Estimates for ideal, clean interfaces

Compound  Functional  Remark  Work of separation [J/m²]
tetragonal SrGa₄(101) with a cubic niobium(110) overlayer  surrogate r²SCAN+rVV10  -  2.99
cubic dirhodium phosphide (111) with a cubic vanadium(110) overlayer  surrogate r²SCAN+rVV10  -  4.16
hexagonal manganese arsenide (101̄0) with a cubic V₃Sb(100) overlayer  surrogate r²SCAN+rVV10  -  2.67
Cmcm TiSi2(001) on R-3c Ni3C(10-14)  surrogate r²SCAN+rVV10  -  4.1
orthorhombic Nb₂B₃(111) with a cubic erbium antimonide (100) overlayer  surrogate r²SCAN+rVV10  -  1.99
cubic cesium lead chloride (100) with a cubic SrN₂O₆(100) overlayer  surrogate r²SCAN+rVV10  -  0.4
trigonal Zr₅Te₆(101̄0) with a hexagonal ThNi₂(0001) overlayer  surrogate r²SCAN+rVV10  -  2.66
I4/m Ti5Se4(110) on Pm-3m RbAu(110)  surrogate r²SCAN+rVV10  this method failed a lab check: work of separation  0.86
hexagonal gallium nitride (101̄0) with a tetragonal iron platinum (001) overlayer  surrogate r²SCAN+rVV10  this method failed a lab check: work of separation  2.61
I4/mmm Pt2Si(112) on F-43m BAs(110)  surrogate r²SCAN+rVV10  this method failed a lab check: work of separation  1.97
cubic lanthanum(100) with a cubic LiTl(110) overlayer  surrogate r²SCAN+rVV10  -  1.49
P63/mmc Be(0001) on Pm-3n Mo3Ge(111)  surrogate r²SCAN+rVV10  -  3.94